α-Ga2O3(11-20) covered by TiZn2
functional: ML-r2SCAN with HSE06 band edges
remark: this method failed a lab check
hole Schottky barrier: 4.35 eV

Si(111) covered by Pt3Pb, with Ge segregation
functional: ML-r2SCAN with HSE06 band edges
remark: this method failed a lab check
hole Schottky barrier: 0.44 eV

N-terminated diamond(001) covered by Ni2Si
functional: ML-r2SCAN with HSE06 band edges
remark: this method failed a lab check
hole Schottky barrier: 2.02 eV

α-Ga2O3(0001) covered by ScFe2
functional: ML-r2SCAN with HSE06 band edges
remark: this method failed a lab check
hole Schottky barrier: 4.67 eV

SiGe(001) covered by Nb3Pb
functional: ML-r2SCAN with HSE06 band edges
remark: this method failed a lab check
hole Schottky barrier: 0.45 eV

SiGe(110) covered by Y5Si3
functional: ML-r2SCAN with HSE06 band edges
remark: this method failed a lab check
hole Schottky barrier: 0.50 eV

ZnSe(001) covered by ScGe
functional: ML-r2SCAN with HSE06 band edges
remark: this method failed a lab check
hole Schottky barrier: 1.64 eV

Zr5Te4 on AlGaN2(0001)
functional: ML-r2SCAN with HSE06 band edges
remark: this method failed a lab check
hole Schottky barrier: 3.31 eV

HfRu on ZnS(001)
functional: ML-r2SCAN with HSE06 band edges
remark: this method failed a lab check
hole Schottky barrier: 2.42 eV

Si(001) covered by YB2, with Bi segregation
functional: ML-r2SCAN with HSE06 band edges
remark: this method failed a lab check
hole Schottky barrier: 0.77 eV

Mo on GaN(0001)
functional: ML-r2SCAN with HSE06 band edges
remark: this method failed a lab check
hole Schottky barrier: 2.33 eV

Zr2Ga on diamond(110)
functional: ML-r2SCAN with HSE06 band edges
remark: this method failed a lab check
hole Schottky barrier: 1.04 eV

ScGa on InGaP2(110)
functional: ML-r2SCAN with HSE06 band edges
remark: this method failed a lab check
hole Schottky barrier: 1.08 eV

BeTe(001) covered by ScCo
functional: ML-r2SCAN with HSE06 band edges
remark: this method failed a lab check
hole Schottky barrier: 1.03 eV

4H-SiC(0001) covered by MoP
functional: ML-r2SCAN with HSE06 band edges
remark: this method failed a lab check
hole Schottky barrier: 2.09 eV

GaAs(001) covered by IrGa
functional: ML-r2SCAN with HSE06 band edges
remark: this method failed a lab check
hole Schottky barrier: 0.57 eV

H-terminated diamond(110) covered by ZrGa
functional: ML-r2SCAN with HSE06 band edges
remark: this method failed a lab check
hole Schottky barrier: 0.52 eV

GaN(10-10) covered by Mg2Cu
functional: ML-r2SCAN with HSE06 band edges
remark: this method failed a lab check
hole Schottky barrier: 2.02 eV

diamond(110) covered by AuGa
functional: ML-r2SCAN with HSE06 band edges
remark: this method failed a lab check
hole Schottky barrier: 1.08 eV

GaN(000-1) covered by GdSi2
functional: ML-r2SCAN with HSE06 band edges
remark: this method failed a lab check; 4f levels left out
hole Schottky barrier: 2.54 eV

Si(110) covered by NiAl, with Hf segregation
functional: ML-r2SCAN with HSE06 band edges
remark: this method failed a lab check
hole Schottky barrier: 0.73 eV

α-Ga2O3(0001) covered by HfIr3
functional: ML-r2SCAN with HSE06 band edges
remark: this method failed a lab check
hole Schottky barrier: 4.05 eV

O-terminated diamond(110) covered by ScAu
functional: ML-r2SCAN with HSE06 band edges
remark: this method failed a lab check
hole Schottky barrier: 1.79 eV

IrSn2 on AlGaAs2(110)
functional: ML-r2SCAN with HSE06 band edges
remark: this method failed a lab check
hole Schottky barrier: 0.73 eV